Q: What does ML-DFT-r2SCAN give for Mg2IrGe2 [C2/m]?
A: The P-wave velocity V_P is 4.44 km s⁻¹.

Q: What does ML-DFT-r2SCAN give for Zn2HfO4 [R-3]?
A: The P-wave velocity V_P is 5.18 km s⁻¹.

Q: What does ML-DFT-r2SCAN give for La2Sc3Ag2Sb8Pd [Cm]?
A: The P-wave velocity V_P is 3.93 km s⁻¹.

Task: estimate the ML-r²SCAN+rVV10 result for Ag2InF8 [C2/m].
Answer: P-wave velocity V_P 3.78 km s⁻¹